Machine-learning estimates, not calculations

film of hexagonal Tb (0001) on cubic PrN (100) by ML-r²SCAN+rVV10 (remark: this method failed a lab check: work of separation) -> work of separation (WoS) 2.06 J m-2
film of tetragonal Nb5Se4 (110) on B20 PdGa (100) by ML-r²SCAN+rVV10 -> work of separation (WoS) 1.32 J m-2
CuZn(110) on WSi-ended W5Si3(110) (W5Si3 structure) by ML-r²SCAN+rVV10 (remark: this method has passed no lab check, and failed one on pairs that react) -> interfacial cleavage energy 3.6 J m-2
film of orthorhombic CuTe (001) on rock-salt NdTe (100) by ML-r²SCAN+rVV10 -> work of separation (WoS) 0.81 J m-2
film of cubic LaSn3 (111) on hexagonal WSe2 (0001) by ML-r²SCAN+rVV10 (remark: this method failed a lab check: work of separation) -> work of separation (WoS) 0.46 J m-2
film of CsCl-type PrCd (110) on monoclinic Pt3Si (10-1) by ML-r²SCAN+rVV10 -> work of separation (WoS) 3.41 J m-2
film of tetragonal MoSi2 (110) on A15 Nb3Te (100) by ML-r²SCAN+rVV10 -> work of separation (WoS) 3.47 J m-2
film of enargite-type Cu3PSe4 (010) on tetragonal Dy2O2Te (101) by ML-r²SCAN+rVV10 -> work of separation (WoS) 0.6 J m-2
Pm-3m HoRh(110) on I-42d CuBSe2(110) by ML-r²SCAN+rVV10 (remark: this method failed a lab check: work of separation) -> work of separation (WoS) 1.74 J m-2
P4/nmm CuMnAs(100) on I41md TaAs(001) by ML-r²SCAN+rVV10 -> work of separation (WoS) 3.46 J m-2
P63/mcm Zr5Ge3(0001) on P-3m1 SrMg2Bi2(0001) by ML-r²SCAN+rVV10 (remark: this method failed a lab check: work of separation) -> work of separation (WoS) 2.27 J m-2
film of α2-Ti3Al (10-10) on rhombohedral La4Ti3O12 (01-12) by ML-r²SCAN+rVV10 (remark: this method failed a lab check: work of separation) -> work of separation (WoS) 2.18 J m-2
film of CsCl-type ThTe (100) on orthorhombic SrRuO3 (010) by ML-r²SCAN+rVV10 -> work of separation (WoS) 6.5 J m-2
film of fcc Pt (110) on tetragonal Ta2Si (112) by ML-r²SCAN+rVV10 -> work of separation (WoS) 5.64 J m-2
Re(0001) on ScN(001) (rock salt structure) by ML-r²SCAN+rVV10 (remark: this method failed its lab check) -> interfacial cleavage energy 2.06 J m-2
film of TiSi2 (010) (Cmcm) on orthorhombic CaAg (111) by ML-r²SCAN+rVV10 -> work of separation (WoS) 1.88 J m-2